None of the values below was calculated or measured; each is a machine-learned estimate of what the named method would yield. Some random noise has been added.

As for Ga occupying one Si site at an interface site in the amorphous CaO/Si(001) stack (remark: an idealized interface; a learned potential made the glass), the interfacial segregation energy (energy at the preferred interface site, taking the semiconductor interior as zero) with ML-predicted r2SCAN comes out at -0.05 eV.
Result for the Gd3Si5/Ge(001) interface with an interstitial F atom (remark: an idealized interface), ML-predicted r2SCAN level, minimum segregation energy (interface minus semiconductor interior, at the most favourable site): about -2.7 eV.
In the case of Zn substituting for Si located at the Si(110)/Al boundary (remark: an idealized interface), the bulk-to-interface segregation energy from ML-predicted r2SCAN is about -2.22 eV.
In this work, the interface segregation energy (lowest-energy interface site minus semiconductor bulk site) for the Sn-on-Ge substitution at the interface that Ge(001) forms with Ta (bcc) (remark: an idealized interface) at the ML-predicted r2SCAN level is about 0.23 eV.
Here the best-site segregation energy (interface minus semiconductor interior) for a substitutional N atom in the interfacial region of GdSi2/Si(110) (remark: an idealized interface) is given by ML-predicted r2SCAN as -3.9 eV.
With exchange and correlation described by ML-predicted r2SCAN, the bulk-to-interface segregation energy for the Al_i defect at the interface that Si(001) forms with amorphous Ta0.6Si0.4O2.3 (remark: an idealized interface; a learned potential made the glass) is -3.35 eV.
Our ML-predicted r2SCAN estimate of the solute segregation energy (energy with the dopant at its preferred interface site less that with it in the semiconductor) for substitutional N on the Si site at the interface of SrGe (relaxed from COD 2311053) on Si(110) (remark: an idealized interface) is about -3.14 eV.
For the dopant segregation energy (positive if the dopant prefers the semiconductor interior to every interface site) for the Ta2B/Si(110) heterointerface hosting the Mn_i defect (remark: an idealized interface), the ML-predicted r2SCAN value is -2.5 eV.
Here the energy of segregation (dopant at the optimal interface site minus dopant in the semiconductor) for an extra Ti atom between lattice sites at the boundary between Ge(111) and a film of Y (remark: an idealized interface) is given by ML-predicted r2SCAN as -3.62 eV.
The entry for an interface between Gd3Si5 and Si(110) containing the Ag interstitial (remark: an idealized interface) records the ML-predicted r2SCAN dopant segregation energy as -2.5 eV.
For a substitutional Ga atom at the buried interface of Mo3Si-covered Si(111) (remark: an idealized interface), ML-predicted r2SCAN gives the interface segregation energy (lowest-energy interface site minus semiconductor bulk site) as about -0.96 eV.
The ML-predicted r2SCAN data give the interfacial segregation energy for Al at an interstitial site at the Si(111) face beneath a layer of ZrCu5 (relaxed from COD 1524372) (remark: an idealized interface) as about -3.4 eV.
ML-predicted r2SCAN | the N_i defect at the interface between ScSi (CrB type) and Si(111) (remark: an idealized interface) | best-site segregation energy | -2.4 eV
With exchange and correlation described by ML-predicted r2SCAN, the best-site segregation energy (interface minus semiconductor interior) for an interstitial Cr atom at the junction of Y and Ge(111) (remark: an idealized interface) is about -3.2 eV.
We consider the Cr interstitial located at the Si(001)/AuCu3 boundary (remark: an idealized interface), for which the ML-predicted r2SCAN interface segregation energy is -1.0 eV.
For reference, the ML-predicted r2SCAN solute segregation energy (energy with the dopant at its preferred interface site less that with it in the semiconductor) for one Te atom in place of a host Si atom at an interface site in the Al (fcc)/Si(111) stack (remark: an idealized interface) is -1.3 eV.
